Surrogate-model predictions

[ML-r2SCAN+rVV10] Br4HfI2Tl2 in C2/m: shear modulus = 7.8 GPa
[ML-r2SCAN meta-GGA] B2InO6Sc in R-3: shear modulus = 83 GPa
[ML-r2SCAN meta-GGA] CuGa2Y in Cmcm: shear modulus = 55 GPa
[ML-r2SCAN meta-GGA] BDyLu6O18Ru3 in Pnma: shear modulus = 84 GPa